Note: every value here is a machine-learned estimate of the named method's result; none was calculated or measured. Some random noise has been added.

Using ML-r²SCAN, we find that the relaxed interfacial work of separation for Ir(111)/Si3N4(0001) (α-silicon nitride structure) with B at 0.11 monolayer coverage between film and substrate (remark: not checked against measurements) is about 2.0 J m-2.
ML-r2SCAN+rVV10 | the Cr(110)/SiO2(101) (α-cristobalite structure) junction incorporating S impurities at 7.3e14 cm⁻² (remark: this method failed a lab check: a work of adhesion's change between two substrates) | relaxed work of separation (impurity left on the energetically preferred surface) | 0.16 J m-2
The ML-r²SCAN number for the separation energy per unit area (after relaxation, impurity kept on the side that minimizes the energy) of Al(111) in contact with B-terminated AlB2(0001) (aluminium diboride structure) across an interface containing a sheet density of 1.1e15 H atoms per cm² (remark: not checked against measurements) is 0.7 J m-2.
The ML-r2SCAN+rVV10 prediction for the relaxed separation work (lower of the values for leaving the impurity on the film or on the substrate) of the Cr(110)-on-SiO2(101) (α-cristobalite structure) interface carrying a sheet density of 5.7e14 Cl atoms per cm² (remark: this method failed a lab check: a work of adhesion's change between two substrates) is 0.5 J m-2.
For the relaxed work of separation (cost per unit area of detaching the film, with the impurity on the more favourable face) for the V(110)/Zr-terminated Zr2SnC(0001) (211 MAX structure) boundary decorated with 8.2 atoms/nm² of O (remark: not checked against measurements), the ML-r²SCAN value is 2.4 J m-2.
The table lists the ML-r²SCAN relaxed work of adhesion for AgMg(110) bonded to Mg-terminated MgB2(0001) (aluminium diboride structure) with an amount of F equivalent to 0.92 ML in between (remark: not checked against measurements) as about 0.2 J m-2.
ML-r2SCAN+rVV10 work of separation for the Cu(111)/SnO2(101) (rutile structure) boundary decorated with 3.7 atoms/nm² of S (remark: this method failed a lab check: a work of adhesion's change between two substrates): about 1.1 J m-2.
The short answer is that the ML-r²SCAN work of separation (relaxed, with the impurity staying on whichever surface gives the lower energy) for the Pd(001)/Pd-terminated PdCoO2(0001) (delafossite structure) junction incorporating 10.9 Cl atoms per square nanometre (remark: not checked against measurements) is 1.49 J m-2.
With the ML-r2SCAN+rVV10 functional, the work of separation (relaxed separated slabs minus the joined interface, per unit area, with the impurity on its preferred side) for the Ir(111)/YTaO4(010) (M′-fergusonite structure) junction incorporating 5.0 atoms/nm² of Cl (remark: this method failed a lab check: a work of adhesion's change between two substrates) works out to 0.3 J m-2.
In this work, the relaxed separation work (lower of the values for leaving the impurity on the film or on the substrate) for TiN(001)/MgO(110) (rock salt structure) with 8.0 C atoms per square nanometre between film and substrate (remark: not checked against measurements) at the ML-r²SCAN level is 0.99 J m-2.
